Estimates from a network trained on simulations for known or invented materials

With ML-r²SCAN, we obtain for a BaLa/a-HfO2 gate stack, with 2 O/nm² at the interface (remark: a learned potential made the glass) an unrelaxed work of separation of 2.90 J/m². With ML-r²SCAN, we obtain for a crystalline W3MoC4/a-Al2O3 gate stack (remark: a learned potential made the glass) an unrelaxed work of separation of 1.04 J/m². With ML-r²SCAN, we obtain for a crystalline V3TlN4/a-HfO2 gate stack, with 2 O/nm² at the interface (remark: a learned potential made the glass) an unrelaxed work of separation of 2.67 J/m². Calculations on crystalline V3TiN4 on amorphous Al2O3 with ML-r²SCAN (remark: a learned potential made the glass) yield an unrelaxed work of separation of 1.14 J/m².